These calculated values have been blurred a little, so none is exact.

Approximate r²SCAN | Ta in the Rh matrix (T = 550 K) | GB segregation free energy | about -0.3 eV
With the approximate r²SCAN functional, the GB segregation free energy for Br in the Ta matrix (T = 650 K) works out to about -1.7 eV.
With the approximate r²SCAN functional, the GB segregation free energy for Ag in the Pt matrix (T = 500 K) works out to about -0.30 eV.
With approximate r²SCAN, the GB segregation free energy for vanadium in hcp Co at 850 K is about -0.07 eV.
Approximate r²SCAN GB segregation free energy for Zn in the Ni matrix (T = 700 K): about -0.2 eV.
What does approximate r²SCAN give for the GB segregation free energy of Cr in the Ni matrix (T = 650 K)? -0.11 eV.
Within the approximate r²SCAN approximation, the GB segregation free energy for Cd in the Mo matrix (T = 500 K) takes the value -1.05 eV.
With approximate r²SCAN, the GB segregation free energy for Mg in the Ag matrix (T = 750 K) is about -0.11 eV.
For Au in Rh at 600 K, the GB segregation free energy at the approximate r²SCAN level of theory is -0.5 eV.
Modelling Pd in the Rh matrix (T = 450 K) with approximate r²SCAN, one finds that the GB segregation free energy is -0.1 eV.
Note on Tc in the Co matrix (T = 400 K): GB segregation free energy with approximate r²SCAN is -0.2 eV.
For the GB segregation free energy of Au in the Ir matrix (T = 800 K), approximate r²SCAN yields -0.88 eV.
In this work, the GB segregation free energy for Fe in the Ru matrix (T = 800 K) at the approximate r²SCAN level is about -0.48 eV.
